# Surrogate-model predictions for possibly hypothetical materials (not simulated directly)

Formula	Symmetry	System	Functional	Result
KNa₆Lu₂At₁₂Au	Pc	-	ML-r²SCAN shifted to the HSE06 gap + spin-orbit coupling	birefringence in the long-wavelength limit 0.030
PdAs2O6	C2/m	-	ML-r²SCAN	density-of-states mass m_d* for holes 9.5 m0
Na6U2V3SiSe12	C2/m	-	ML-r²SCAN	energy of formation including the spin-orbit interaction -1.27 eV atom⁻¹
Ti₄MoC₅	I4/m	-	ML-PBEsol	N(E_F) 0.275 per eV per atom
orthorhombic lithium titanium oxyphosphate	-	neutral vacant O site	ML-r²SCAN+U	total magnetic moment difference (cell with one vacancy minus perfect cell) 0.000 μB
LaPt2Ga	Pnma	-	ML-r²SCAN	absorptive part of the interband relative permittivity at 5 eV 7.94
YbNiAl	P-62m	-	ML-r²SCAN	absorptive part of the interband relative permittivity at 1 eV 39.7
Zr2PdSb	P4/mmm	-	ML-r²SCAN	absorptive part of the interband relative permittivity at 1.25 eV 26.7
P₆H₆ONBr	P2₁	-	ML-r²SCAN+rVV10	m_e* (DOS) 3.1 m0
BaCaZnCdO₄	P-1	-	ML-HSE06	predicted band gap including spin-orbit coupling 3.18 eV
LaInTeSe	R3m	-	ML-r²SCAN+rVV10	θ_Debye 159 K
Y₅Ir₂Ni	I4/mcm	-	ML-r²SCAN	DOS(E_F) 0.74 per eV per atom
BaLa₃Pt₈	R3m	-	ML-r²SCAN	absorptive part of the interband relative permittivity at 5 eV 8.9
Mn₃Fe(CrO₄)₄	Pm	-	ML-r²SCAN+U	CB1–CB2 separation within the CBM spin channel 0.11 eV
AlPtCo₄	R3	-	ML-r²SCAN	ε_2 at 633 nm 22.1
CsK3(SeO4)2	P-3m1	-	ML-r²SCAN	r2SCAN E_g w/o SOC 4.74 eV
GdMo₂Ru₄	I4/mmm	-	ML-r²SCAN	current spin polarization -10 %
LiPO₃ (lithium metaphosphate)	R3c	-	ML-r²SCAN	largest squared electromechanical coupling coefficient for thickness vibration 3.53 %
Rb₂ScInAg₂F₁₀	Fm-3m	-	ML-r²SCAN shifted to the HSE06 gap	predicted absorption onset energy minus bandgap 1.047 eV
Ba₅MnC₅	C2/m	-	ML-r²SCAN	S-wave velocity V_S 1.70 km/s
Ta₄Nb₅Ag	P4/mmm	-	ML-r²SCAN	−ε′/ε″ (633 nm) 0.44
Zr2RhGa2	P4/mbm	-	ML-r²SCAN	RMS Fermi velocity 3.40 ×10⁵ m/s
In3GaP4	P-43m	(100) surface, from the bulk band edges	ML-r²SCAN	EA 3.81 eV
IrOs₂Te₆	Pnma	-	ML-r²SCAN	absorptive part of the interband relative permittivity at 2 eV 14.2